# Machine-learning estimates

Cd2TeI2 (space group I-4m2, tetragonal)
functional: ML-r2SCAN+D4
predicted band gap: 2.00 eV

Mg2TbRuO6 (space group P21/c, monoclinic)
functional: ML-r2SCAN
remark: 4f levels left out
predicted band gap: 1.23 eV

Mg2TaAlB8 (space group C2/c, monoclinic)
functional: ML-r2SCAN
predicted band gap: 0.00 eV

MgB10N10 (space group P3m1, trigonal)
functional: ML-r2SCAN
predicted band gap: 1.46 eV

SrCa8Ti6Ga4Ir2 (space group P42/nnm, tetragonal)
functional: ML-r2SCAN
predicted band gap: 0.00 eV

La2Zr2Sn (space group Immm, orthorhombic)
functional: ML-r2SCAN
predicted band gap: 0.00 eV

LaMn6As4 (space group P-6m2, hexagonal)
functional: ML-r2SCAN
predicted band gap: 0.00 eV

RbGeSbTe3 (space group P21/m)
functional: ML-r2SCAN+rVV10
predicted band gap: 0.77 eV

Mn2Pt5Mo (space group P4/mmm, tetragonal)
functional: ML-r2SCAN
predicted band gap: 0.00 eV

BeCd4Hg3O8 (space group P-4m2, tetragonal)
functional: ML-PBEsol
predicted band gap: 0.00 eV

ZrGa2GeN4 (space group Pmn21)
functional: ML-r2SCAN
predicted band gap: 1.58 eV

YZn3N6 (space group C2/m, monoclinic)
functional: ML-r2SCAN
predicted band gap: 0.00 eV

Pr3GeO5(PO4) (space group P21/c, monoclinic)
functional: ML-r2SCAN
remark: 4f levels left out
predicted band gap: 5.10 eV

Ho5GaSe4 (space group R-3m)
functional: ML-r2SCAN
remark: 4f levels left out
predicted band gap: 0.00 eV

La2Sc4Ge3O2 (space group I4/mmm)
functional: ML-r2SCAN
predicted band gap: 0.00 eV

Au6Co3Sb (space group Pmn21, orthorhombic)
functional: ML-r2SCAN
predicted band gap: 0.00 eV